# Approximate values from a learned model for real and hypothetical materials

formula	space group	system	functional	remark	result
AlCr₂N₄Ti	Imma	neutral N vacancy (VN)	ML-r2SCAN meta-GGA	-	vacancy-induced change in total magnetic moment 0.54 Bohr magnetons
Sr2In2O5	Pnma	-	ML-r2SCAN meta-GGA	-	predicted ∂E_g/∂(ln V) -1.3 eV
Hf₆In₂Rh	P6̄2m	-	ML-r2SCAN meta-GGA	-	vibrational free energy F_vib at T = 100 K 14 meV atom⁻¹
CoDy₂O₁₄S₂Te₂	P1̄	-	ML-r2SCAN+U	-	ZPE 79 meV atom⁻¹
KPPtS₄	P4₂/mnm	-	ML-r2SCAN+rVV10 and r2SCAN	-	e⁻ polaron eff. mass 1.0 mₑ
AsCaS₃	C2/m	(001) face, from the bulk band edges	ML-r2SCAN meta-GGA	-	EA 4.2 eV
ordered Cs₀.₁₂₅KNa₀.₈₇₅CeCl₆	P3̄1c	-	ML-r2SCAN+rVV10 shifted to the HSE06 gap	-	static refractive index n(0) 1.7
S₂Sn	P2₁/c	substitutional Fe impurity at the Sn site (FeSn), at the chemical potential limit most favorable to the defect	ML-r2SCAN+rVV10 with HSE06 band edges	further charges may be stable	defect formation energy of the +2 charge state for E_F at the valence band edge 0.9 eV
Cu₂GeK₂Se₄	Ibam	-	ML-r2SCAN meta-GGA	-	refractive index n 2.5
N₈NbSnTaTi	Pnn2	-	ML-r2SCAN+U	-	transverse acoustic velocity 3.5 km/s
In2CuPdO6	P21/c	-	ML-r2SCAN shifted to the HSE06 gap	-	direct-transition absorption onset at α = 10 × 10⁴ cm⁻¹ 2.6 eV
film of LaRh(001) [Cmcm] on B₆O(011̄2) [R3̄m]	-	-	ML-r2SCAN+rVV10	-	minimum distance across the interface d_min 2.1 Å
Li2CuGeO4	Cm	-	ML-r2SCAN meta-GGA	-	e⁻ polaron eff. mass 7 mₑ
DyFe₃Mg₄O₁₀	Cm	temp. 300 K	ML-r2SCAN meta-GGA	-	median free path of the heat carriers 52 nm
BaCaO₇Si₂	C2	temp. 300 K	ML-r2SCAN meta-GGA	-	τ_median of heat-conducting phonons 3.9 ps
Cu₂InSe₄Ta	I4̄	-	ML-r2SCAN + spin-orbit coupling	-	conduction-band spin splitting Δ_c 55 meV